Surrogate-model predictions

A-La2O3, Be–Cl defect pair (Be_La–Cl_O); surrogate DFT-HSE06 (remark: shallow levels aren't counted); ε(4+/2+) − Ev: 0.65 eV
zinc-blende GaP (F-43m, cubic), Mo_i migration, charge state +3; estimated DFT-r2SCAN; migration barrier: 1.74 eV
2H-MoS2 (P63/mmc), N on S's site next to Si on S's site; estimated DFT-HSE06; pairing energy (> 0 is attractive) for neutral pair from neutral constituents: 0.77 eV
wurtzite ZnO (P63mc), Nb on Zn's site next to interstitial N; ML-DFT-HSE06 (remark: shallow levels aren't counted); ε(3+/2+) − Ev: 0.08 eV
hexagonal GaN, La–Mn defect pair (La_Ga–Mn_Ga); ML-predicted DFT-HSE06; pairing energy (> 0 is attractive) for (La_Ga-Mn_Ga)⁻ formed from La_Ga⁰ + Mn_Ga⁻: 0.14 eV
Al2O3 (R-3c), Cd migration by the interstitial mechanism, corundum, charge 0; ML-estimated DFT-HSE06; migration barrier: 1.27 eV
wurtzite AlN, Ge–Mn defect pair (Ge_Al–Mn_Al); ML-predicted DFT-HSE06; pairing energy (> 0 is attractive) for (Ge_Al-Mn_Al)⁺ formed from Ge_Al⁺ + Mn_Al⁰: 0.06 eV
rhombohedral LaAlO3 (R-3c), Ge on La's site next to Sr on La's site; estimated DFT-HSE06 (remark: shallow levels aren't counted); ε(+/0) − Ev: 0.33 eV
diamond-cubic Ge (Fd-3m, cubic), Si–Cu defect pair (Si_Ge–Cu_i); surrogate DFT-HSE06; pairing energy (> 0 is attractive) for neutral pair from neutral constituents: 0.04 eV
bixbyite In2O3 (Ia-3, cubic), Bi_i migration, charge state +3; ML-predicted DFT-r2SCAN; migration barrier: 1.79 eV
cubic Y2O3 (Ia-3), I on O's site next to P on Y's site; estimated DFT-HSE06; pairing energy (> 0 is attractive) for (I_O-P_Y)⁻ formed from I_O⁺ + P_Y²⁻: 2.35 eV
Si-I, C–Si defect pair (C_Si–Si_i); ML-predicted DFT-HSE06 (remark: shallow levels aren't counted); ε(2+/0) − Ev: 0.34 eV
B1 MgO, Ge–La defect pair (Ge_Mg–La_Mg); surrogate DFT-HSE06 (remark: shallow levels aren't counted); Ec − ε(+/-): 0.98 eV
cubic diamond (C), vacancy–Co defect pair (v_C–Co_i); ML-estimated DFT-HSE06 (remark: shallow levels aren't counted); ε(-/2-) − Ev: 4.88 eV
ZnGaInO4 (P2/m, monoclinic), Mn–vacancy defect pair (Mn_In–v_Ga), compositionally ordered alloy; ML-estimated DFT-HSE06; pairing energy (> 0 is attractive) for Fermi energy at the valence band edge: 0.23 eV
alpha-quartz SiO2 (P3221), Hf on Si's site next to interstitial C; estimated DFT-HSE06; pairing energy (> 0 is attractive) for neutral pair from neutral constituents: 0.7 eV